These calculated values have been blurred a little, so none is exact

- C (Fd-3m), vacancy on the C site beside substitutional Al on the C sublattice: approximate HSE06 binding energy (positive if they attract) (Al_C(0) + v_C(+1) → Al_C–v_C(+1)) 6.97 eV
- monoclinic ZrO2, interstitial F next to interstitial F: approximate HSE06 (remark: F_i can rearrange into a lower defect) energy released by the reaction F_i(-1) + F_i(-1) → F_i–F_i(-2) -0.21 eV
- baddeleyite-type HfO2, one Ca atom in place of a host Hf atom and the Al_Hf substitutional defect side by side: approximate HSE06 energy lowering upon pairing, Al_Hf(-1) + Ca_Hf(-2) → Al_Hf–Ca_Hf(-3) 0.48 eV
- bixbyite In2O3, complex of Si at an In site and a V_O vacancy: approximate HSE06 binding energy of the complex formed via Si_In(+1) + v_O(+2) → Si_In–v_O(+3) 0.68 eV
- β-Ga2O3, S-on-O substitution in the first coordination shell of Zr occupying one Ga site: approximate HSE06 (remark: S_O–Zr_Ga(+5) may not be converged; the host may rearrange around S_O–Zr_Ga(+5); S_O(+4) may not be converged; the host may rearrange around S_O(+4)) binding energy (positive if they attract) (S_O(+4) + Zr_Ga(+1) → S_O–Zr_Ga(+5)) -1.41 eV
- silicon, first-neighbour pair formed by S occupying one Si site and substitutional B on the Si site: approximate HSE06 complex binding energy, B_Si(-1) + S_Si(+1) → B_Si–S_Si(0) 0.71 eV
- α-quartz SiO2, first-neighbour pair formed by Sn substituting for Si and one F atom in an interstitial position: approximate HSE06 (remark: Sn_Si–F_i can rearrange into a lower defect; F_i can rearrange into a lower defect) Fermi-level-dependent binding energy at mid-gap 0.62 eV
- wurtzite GaN, Si on Ga's site next to interstitial F: approximate HSE06 (remark: F_i can rearrange into a lower defect) binding energy with the Fermi level at mid-gap 0.78 eV
- 4H-SiC (P63mc), As at a site normally held by Si next to O at a site normally held by C: approximate HSE06 binding energy of the complex formed via As_Si(+1) + O_C(+1) → As_Si–O_C(+2) 0.97 eV
- germanium, S-on-Ge substitution with In at a site normally held by Ge as its nearest neighbour: approximate HSE06 binding energy for In_Ge(-1) + S_Ge(+2) → In_Ge–S_Ge(+1) 1.65 eV
- zinc-blende GaP, O_P-Zn_Ga pair: approximate HSE06 neutral complex dissociation energy 1.87 eV
- hafnon, HfSiO4, Si_Hf substitutional defect adjacent to one B atom in place of a host Si atom: approximate HSE06 complex binding energy, B_Si(-1) + Si_Hf(-2) → B_Si–Si_Hf(-3) -0.42 eV
- rhombohedral LaAlO3, vacant O site in the first coordination shell of N substituting for O: approximate HSE06 complex binding energy, N_O(-1) + v_O(+2) → N_O–v_O(+1) 0.92 eV
- SiGe, ordered as zinc blende (the real alloy is random), boron atom occupying a germanium site next to phosphorus in place of one silicon atom: approximate HSE06 (remark: P_Si(+1) can rearrange into a lower defect) binding energy (Fermi level at mid-gap) 0.46 eV
- zinc-blende ZnS, first-neighbour pair formed by Cl at a site normally held by S and Al occupying one Zn site: approximate HSE06 (remark: Al_Zn–Cl_S(+2) is lower with its parts further apart) association energy for Al_Zn(+1) + Cl_S(+1) → Al_Zn–Cl_S(+2) -0.77 eV
- CaF2 (Fm-3m), La_Ca-F_i pair: approximate HSE06 fixed-charge binding energy (q = 0) 1.18 eV
- h-BN (P63/mmc), nearest-neighbour configuration of the Al_B substitutional defect and C occupying one B site: approximate HSE06 (remark: some electrons of Al_B–C_B(-2) may be the host's own; the host may rearrange around Al_B–C_B(-2); some electrons of Al_B(-2) may be the host's own) association energy for Al_B(-2) + C_B(0) → Al_B–C_B(-2) 0.27 eV
- zinc-blende GaAs, 1NN complex of one Ga atom in place of a host As atom with substitutional N on the As site: approximate HSE06 binding energy (positive if they attract) (between neutral defects) 0.31 eV
- bulk 2H-MoS2, complex of F at a site normally held by S and the N-on-S substitution at nearest-neighbour separation: approximate HSE06 fixed-charge binding energy (q = -1) 0.17 eV
- 2H-WS2 (P63/mmc), O in place of one S atom beside C at a S site: approximate HSE06 stabilization energy of the pair in C_S(-2) + O_S(0) → C_S–O_S(-2) -0.06 eV
- In0.5Ga0.5As, with In and Ga in alternate (001) planes (the real alloy is mostly random), complex of beryllium substituting for gallium and a missing gallium atom: approximate HSE06 (remark: Be_Ga–v_Ga(0) can rearrange into a lower defect; the host may rearrange around Be_Ga–v_Ga(0); Be_Ga–v_Ga can rearrange into a lower defect; v_Ga can rearrange into a lower defect) energy gain upon Be_Ga(-1) + v_Ga(-1) + 2 h⁺ → Be_Ga–v_Ga(0) 0.03 eV
- crystalline InGaZnO4, with Ga and Zn ordered in rows, extra F atom between lattice sites with the F-on-O substitution as its nearest neighbour: approximate HSE06 (remark: F_i can rearrange into a lower defect) neutral complex dissociation energy 2.54 eV
- Hf0.5Zr0.5O2 in hafnia's polar orthorhombic form, with Hf and Zr in alternate (001) planes, La in place of one Hf atom paired with substitutional La on the Zr sublattice: approximate HSE06 (remark: the host may rearrange around La_Hf–La_Zr(+2); the host may rearrange around La_Hf(+1); the host may rearrange around La_Zr(+1)) defect-pair binding energy for La_Hf(+1) + La_Zr(+1) → La_Hf–La_Zr(+2) 0.7 eV
- MgO (Fm-3m), Sc substituting for Mg next to Sc replacing a Mg atom: approximate HSE06 pair binding energy at total charge +2 -0.48 eV